Estimates for ideal, clean interfaces

face-centered cubic Al(111)/hexagonal Sc5Ge3(10-10) interface | ML-estimated r2SCAN+rVV10 | work of separation 2.38 J/m²
Os(0001) on HfGeO4(001) (scheelite structure) | ML-estimated r2SCAN+rVV10 (remark: this method failed a lab check: a work of adhesion's change between two substrates) | work of separation 1.74 J/m²
P63/mmc Pt2B(0001) on C2/m MgV2O6(001) | ML-estimated r2SCAN+rVV10 (remark: this method failed a lab check: work of separation) | work of separation 0.96 J/m²
cubic LaRh2(100)/cubic TiRu(110) interface | ML-estimated r2SCAN+rVV10 | work of separation 3.71 J/m²
cubic SnF3(110)/hexagonal InN(11-20) interface | ML-estimated r2SCAN+rVV10 | work of separation 0.87 J/m²
body-centered cubic W(100)/CaF2-type NiSi2(111) interface | ML-estimated r2SCAN+rVV10 | work of separation 4.8 J/m²
I4/m Nb5Se4(110) on R-3m BaNiF6(10-10) | ML-estimated r2SCAN+rVV10 (remark: this method failed a lab check: work of separation) | work of separation 1.57 J/m²
γ-Ni(110)/orthorhombic PtGe2(110) interface | ML-estimated r2SCAN+rVV10 | work of separation 3.48 J/m²
Pb(111) on TaSi2(10−11) (C40 structure) | ML-estimated r2SCAN+rVV10 (remark: this method has passed no lab check, and failed one on pairs that react) | work of separation 1.48 J/m²
hexagonal Zr5Al3C(10-10)/trigonal MgO2H2(0001) interface | ML-estimated r2SCAN+rVV10 (remark: this method failed a lab check: work of separation) | work of separation 0.4 J/m²
Fm-3m Pb(111) on P63/mmc YSF(0001) | ML-estimated r2SCAN+rVV10 (remark: this method failed a lab check: work of separation) | work of separation 0.38 J/m²
FeB-type ZrGe(010)/monoclinic Al2O3(100) interface | ML-estimated r2SCAN+rVV10 (remark: this method failed a lab check: work of separation) | work of separation 0.68 J/m²
t-HfO2(100)/cubic Rb2PbCl6(110) interface | ML-estimated r2SCAN+rVV10 | work of separation 0.42 J/m²
cubic SrHg(111)/rhombohedral BaTiO3(11-20) interface | ML-estimated r2SCAN+rVV10 (remark: this method failed a lab check: work of separation) | work of separation 1.06 J/m²
Fm-3m Ir(100) on P6/mmm YCo5(10-10) | ML-estimated r2SCAN+rVV10 | work of separation 5.19 J/m²
Sr(001) on Co-ended CoSi(111) (FeSi structure) | ML-estimated r2SCAN+rVV10 (remark: this method has passed no lab check, and failed one on pairs that react) | work of separation 1.95 J/m²